Estimates, from a fitted model

Each compound, then its ML-estimated band gap [eV]
Al2Ni0.85Fe0.15O4 = 3.34
KCdGdO3 [P-6] = 3.72
Ca3Cu2O4F2 = 1.65
Sr9LiP6IO27 = 5.11
TlAgP2S6 = 2.31
BiGa0.95La0.05O4 = 2.28
Be0.06Cd0.94Te = 1.65
Na2H2SO5 = 7.00
Bi5S7I = 1.12
Cu2GeSe1.78S1.22 = 1.22
NiSnB6 = 1.25
CsTi0.27W1.73O6 = 3.31
Cs2Na0.95Li0.05YBr6 = 5.54
Ba1.812H2.618Br0.94Cl0.06 = 3.09
PSe1.9O0.1S = 2.23
K0.4Na1.6PdO2 = 1.79
InNiBr4 = 2.57
Mg0.99Zn0.01GeAs2 = 1.50
ScInSe3 = 1.49
Ga3SeO2Cl = 2.80
AgCuS4SnZn = 1.56
HfS1.7Te0.3 = 1.10
K2TiAg2S4 = 2.29
Ag0.55Ga0.25Si0.75S2 = 3.08